Surrogate-model predictions

Crystal, Functional, Remark, Result
I4/mmm NbPd3(112) on R-3c GaF3(0001), ML-predicted r2SCAN+rVV10, this method failed a lab check: work of separation, work of interfacial separation 2 J m-2
hexagonal Pt₂Si₃(101̄0)/cubic SrTiO₃(100) stack, ML-predicted r2SCAN+rVV10, this method failed a lab check: work of separation, work of interfacial separation 1.5 J m-2
hexagonal Sc₅Si₃(101̄0)/B2 VTc(110) stack, ML-predicted r2SCAN+rVV10, -, work of interfacial separation 4.2 J m-2
hexagonal Mo₂GaC(0001)/tetragonal Ga₂AsP(100) [zincblende (110)] stack, ML-predicted r2SCAN+rVV10, this method failed a lab check: work of separation, work of interfacial separation 3.3 J m-2
tetragonal TaO₂(100)/hexagonal Hf(0001) stack, ML-predicted r2SCAN+rVV10, -, work of interfacial separation 3.2 J m-2
hexagonal Sr(0001)/cubic Fe(110) stack, ML-predicted r2SCAN+rVV10, -, work of interfacial separation 2.2 J m-2
Pm-3m RbCaF3(100) on Cmcm La3TaO7(110), ML-predicted r2SCAN+rVV10, -, work of interfacial separation 0.7 J m-2
cubic Mo₃Si(110)/rhombohedral BaTiO₃(112̄0) stack, ML-predicted r2SCAN+rVV10, this method failed a lab check: work of separation, work of interfacial separation 1.9 J m-2
hexagonal Nb₂GaC(0001)/cubic BP(111)A stack, ML-predicted r2SCAN+rVV10, this method failed a lab check: work of separation, work of interfacial separation 4.5 J m-2
cubic HfC(100)/orthorhombic BaSi₂O₅(100) stack, ML-predicted r2SCAN+rVV10, this method failed a lab check: work of separation, work of interfacial separation 0.4 J m-2
cubic GeTe(110)/orthorhombic InOF(101) stack, ML-predicted r2SCAN+rVV10, -, work of interfacial separation 0.6 J m-2
orthorhombic Y₃Ge₄(001)/tetragonal NbAs(103) stack, ML-predicted r2SCAN+rVV10, -, work of interfacial separation 1.7 J m-2
tetragonal WSi₂(001)/CsCl-type TbZn(100) stack, ML-predicted r2SCAN+rVV10, -, work of interfacial separation 3.5 J m-2
tetragonal CoPt(001)/rock-salt TbTe(100) stack, ML-predicted r2SCAN+rVV10, -, work of interfacial separation 2.7 J m-2
AuCu3-type TmIn₃(110)/monoclinic Cu₂SiS₃(010) stack, ML-predicted r2SCAN+rVV10, this method failed a lab check: work of separation, work of interfacial separation 1.3 J m-2
Ir(111) on a BaO-terminated BaZrO₃(001) substrate, ML-predicted r2SCAN+rVV10, this method failed a lab check: a work of adhesion's change between two substrates, work of separation (WoS) 0.9 J m-2
cubic RbCl(100)/cubic Y₂Ti₂O₇(100) stack, ML-predicted r2SCAN+rVV10, -, work of interfacial separation 0.6 J m-2
R-3m Sb(01-15) on P-3m1 Ti2O(0001), ML-predicted r2SCAN+rVV10, -, work of interfacial separation 2.7 J m-2
tetragonal MnPd(110)/orthorhombic SrSn(111) stack, ML-predicted r2SCAN+rVV10, -, work of interfacial separation 1.9 J m-2
hexagonal Ti(101̄0)/cubic ScPt(110) stack, ML-predicted r2SCAN+rVV10, -, work of interfacial separation 3.3 J m-2
cubic ZrO₂(110)/cubic Cs₂GeF₆(110) stack, ML-predicted r2SCAN+rVV10, -, work of interfacial separation 0.6 J m-2
tetragonal Hf₂Ge(211)/tetragonal FePt(101) stack, ML-predicted r2SCAN+rVV10, -, work of interfacial separation 3.6 J m-2
cubic ZrRu(100)/rhombohedral RbLuS₂(101̄1) stack, ML-predicted r2SCAN+rVV10, this method failed a lab check: work of separation, work of interfacial separation 1.3 J m-2
hexagonal Zr(101̄1)/cubic CdSe(110) stack, ML-predicted r2SCAN+rVV10, this method failed a lab check: work of separation, work of interfacial separation 2.3 J m-2